Surrogate-model predictions

ML-HSE06 gives a vacancy of N next to interstitial Co in wurtzite GaN (space group P63mc) (remark: shallow levels aren't counted) a position of the +2/+1 level above the VBM of 1.95 eV.

ML-estimated HSE06 predicts that Ta substituting for Hf adjacent to the Nb-on-Hf substitution in monoclinic HfO2 has a binding energy (positive if they attract) (Nb_Hf(-1) + Ta_Hf(-1) → Nb_Hf–Ta_Hf(-2)) of -0.07 eV.

estimated HSE06 gives the nearest-neighbour configuration of Y at a site normally held by Hf and Sr on the Si sublattice in zircon-type HfSiO4 (remark: shallow levels aren't counted) a ε(+1/0) above the valence band maximum of 0.92 eV.

estimated HSE06 predicts that a complex of Na in place of one Ga atom and a Sb_Ga substitution in 3C-GaP has a binding energy (positive if they attract) (between neutral defects) of 3.26 eV.